Source of all values: a machine-learned model estimating the named method's output, not calculations or measurements. Some random noise has been added.

Question: For the (Sn<sub>Ga</sub> + N<sub>As</sub>) complex in zincblende GaAs (No. 216), what is the complex binding energy (neutral defects, energy cost of separating the pair) in ML-estimated hybrid DFT (HSE06)? Answer: 0.52 eV.
This section concerns an interstitial F atom added to the vacancy-centred S3V cluster in diamond cubic elemental silicon (remark: all defects neutral), whose interstitial trapping energy in ML-estimated hybrid DFT (HSE06) is about 3.30 eV.
Evaluating the E_bind for neutral defects (energy cost of separating the pair) for the Hf_i–Fe_Sn pair in α-tin monoxide (P4/nmm) with ML-estimated hybrid DFT (HSE06) gives 1.31 eV.
The dopant segregation energy (positive if the dopant prefers the semiconductor interior to every interface site) that ML-estimated DFT (r2SCAN) assigns to Ti$_3$Cu$_4$ on Si(110) with a single C interstitial at the interface (remark: an idealized interface) is about -2.8 eV.
We report the ML-estimated hybrid DFT (HSE06) incremental interstitial binding energy for a dopant-vacancy complex of composition Al2V in diamond-cubic Ge (Fd-3m) with an extra F atom between lattice sites attached (remark: all defects neutral) as 3.15 eV.
Note that the ML-estimated hybrid DFT (HSE06) capture energy (drop in energy on adding one neutral interstitial to the neutral cluster) for the defect in diamond cubic Si (Fd-3m) made by adding a single Cl interstitial to a vacancy whose nearest neighbours include two In is 3.8 eV.
The value we adopt for the ML-estimated DFT (r2SCAN) segregation energy of an interstitial Mo atom where Au meets Si(111) (remark: an idealized interface) is about -1.9 eV.
